Surrogate-model predictions for possibly hypothetical materials (not simulated directly):

formula	theory	remark	formation energy E_f [eV atom⁻¹]
amorphous Se-Sb-Te-Ga (20 at.% Sb, 13 at.% Te and 4 at.% Ga, balance Se)	ML-r²SCAN+D3	a learned potential made the glass	-0.11
amorphous SiYON (29.3 at.% Si, 6 at.% Y, 58.9 at.% O and 5.8 at.% N)	ML-r2SCAN	a learned potential made the glass	-2.85
amorphous As-Te-Si (37 at.% Te and 8 at.% Si, balance As)	ML-r²SCAN+D3	a learned potential made the glass	0.10
amorphous Al51Si44Y5 oxide	ML-r2SCAN	a learned potential made the glass	-3.05